Sr3Ga6Cu2Ge [Imm2], Ge and Ga on each other's sites, charge: 0 by ML-r²SCAN => defect formation energy E$_{form}$ of a closely spaced antisite pair 0.05 eV
SrZnSe$_2$ [I-42d], zinc-on-selenium antisite (ZnSe) by ML-r2SCAN+rVV10 with HSE06 band edges (remark: further charges may be stable) => (0/−1) charge transition level above the VBM 2.19 eV